Estimates, from a fitted model

compound | ML-estimated polycrystalline bulk modulus [GPa]
NH$_{4}$P$_{4}$O$_{6}$Cl (P6/mmm, hexagonal), 18.3
K$_{4}$Sr$_{2}$Mg$_{10}$Sn$_{7}$, 30.8
AgPb$_{2}$Cl$_{5}$, 29.3
Ho$_{2}$Sn$_{4}$N$_{6}$C, 79
Ca$_{2}$HfO$_{5}$ (P2$_{1}$/c, monoclinic), 132
Fe$_{2}$Si$_{0.18}$Ge$_{2.82}$, 139
Ge$_{0.2}$Si$_{0.8}$Fe, 175
K3ZnSi2 (Pnma), 19.8
Sr0.9Tb0.1Ir2, 152
LaO, 129
MnZn$_{4}$Bi$_{6}$Se$_{14}$, 39.6
WC$_{2}$, 398
Ce$_{0.1}$Ta$_{0.9}$B, 274
GdZn$_{2}$ReO$_{6}$, 149
Rb$_{2}$LaO$_{3}$ (Cmc2$_{1}$, orthorhombic), 48.9
Sr$_{8}$Re$_{2}$Mo$_{3}$O$_{24}$ (R$\bar{3}$m, rhombohedral), 81
CoTeWO$_{6}$, 71
LaBi$_{12}$Ru$_{4}$, 79
Tm$_{6}$MgS$_{10}$, 79
Ta$_{0.85}$W$_{0.15}$B, 315
SrH$_{2}$SO$_{5}$, 47.3
Zr$_{5}$N$_{6}$, 213
NiH$_{2}$SeO$_{5}$ (C2/c, monoclinic), 54
Na$_{2}$MgSe$_{2}$O$_{12}$H$_{8}$, 34.0
Al$_{4}$C$_{4}$Ge, 167
PrFeSbO0.95F0.05, 81
LiLa$_{2}$NbTe$_{6}$, 43.2
Ni$_{2.92}$Cu$_{0.08}$TeO$_{6}$, 175
Y2Ge4N6Zr, 117
BaYO2Br, 67
Cs$_{3}$ZnAsO$_{5}$, 36.6
InFe$_{4}$HO$_{8}$, 176